# Machine-learning estimates for possibly hypothetical materials (not calculations)

HgxCd1−xTe (x = 0.125)/CdxMg1−xTe (x = 0.5) heterojunction on a (001) Hg0.25Cd0.75Te substrate / ML-HSE06+SOC / predicted first layer's gap: 1.0 eV
AuF6KLiRb [No. 216] / ML-DFT-r2SCAN / predicted least direct gap: 2.2 eV
AlHf2U [No. 123] / ML-DFT-r2SCAN / reflectance (dip in reflectance): 55 %
amorphous As37Sn41S22 / ML-r2SCAN+rVV10 (remark: a learned potential made the glass) / mean coordination: 3
C3H5CdNO2S [No. 19] / ML-DFT-r2SCAN / r2SCAN gap without the coupling: 4.0 eV
F8InNb [No. 129] / ML-r2SCAN shifted to the HSE06 gap / refractive index at 589 nm (along c): 1.6
Gd2O5Re [No. 87], evaluated at temperature T = 300 K / ML-DFT-r2SCAN / median lifetime (heat carriers): 20 ps
La2NiRhZn6 [No. 146] / ML-DFT-r2SCAN / rms Fermi velocity: 3.6 ×10⁵ m/s